Surrogate-model predictions

P-4m2 AlInAs2(100) [zincblende (110)] on Pnma CaZrO3(001) was studied in estimated r2SCAN+rVV10, where its work of separation equals 1.8 J m⁻². orthorhombic Cs2P3 (100) covered by hexagonal pentatitanium trisilicide (10-10) was studied in estimated r2SCAN+rVV10 (remark: this method failed a lab check: work of separation), where its work of separation equals 1.2 J m⁻². I4/mcm Pt3Ge(112) on I4/m Zr5Te4(100) was studied in estimated r2SCAN+rVV10, where its work of separation equals 2 J m⁻². monoclinic bismuth diselenide (10-1) covered by hexagonal tantalum disilicide (10-11) was studied in estimated r2SCAN+rVV10 (remark: this method failed a lab check: work of separation), where its work of separation equals 1.8 J m⁻². bcc molybdenum (110) covered by body-centered tetragonal indium (110) was studied in estimated r2SCAN+rVV10, where its work of separation equals 2.8 J m⁻². Cmcm Fe3Al2Si4(021) on Pm-3m HfRu(100) was studied in estimated r2SCAN+rVV10, where its work of separation equals 4.5 J m⁻². hexagonal tantalum diboride (0001) covered by B2 YAg (111) was studied in estimated r2SCAN+rVV10, where its work of separation equals 3.3 J m⁻². Within estimated r2SCAN+rVV10, CuPd (110)/scandium nitride (001) (remark: this method failed its lab check) is found to have a work of separation of 1.8 J m⁻². Within estimated r2SCAN+rVV10, P212121 GeF2(100) on P42/mmc PtS(112) is found to have a work of separation of 1 J m⁻². B2 PrMg (110) covered by tetragonal MnPd (110) was studied in estimated r2SCAN+rVV10, where its work of separation equals 2.6 J m⁻². bismuth (0001)/Mg-terminated magnesium diboride (0001) was studied in estimated r2SCAN+rVV10 (remark: this method has passed no lab check, and failed one on pairs that react), where its work of separation equals 1 J m⁻². Within estimated r2SCAN+rVV10, tetragonal zirconium dihydride (101) covered by hexagonal technetium (10-10) is found to have a work of separation of 3.4 J m⁻².